# ML estimates

Calculations on a CoSi/CdS (0001) Schottky contact with ML-r²SCAN yield an energy per unit interface area of 1.78 J/m2.
Calculations on TiAl(101) on TaN-ended Ta2N(11−21) (ε-Fe2N structure) with ML-r2SCAN+rVV10 (remark: this method failed a lab check) yield a work of separation of 3.77 J/m2.